ML estimates for materials that may not exist (not calculations)

ML-r²SCAN run on MgZnSi2As4 (space group I-4) finished: abs(d_h) = 0.00 pC/N
ML-r²SCAN run on BaScAsO (space group P63mc) finished: abs(d_h) = 2.83 pC/N